Estimates for ideal, clean interfaces

a film of Pt$_3$Sn (111) on nickel disilicide (111) (fluorite type) was studied in surrogate r2SCAN+rVV10 (remark: this method has passed no lab check, and failed one on pairs that react), where its work of interfacial separation per unit area equals 3.1 J/m2.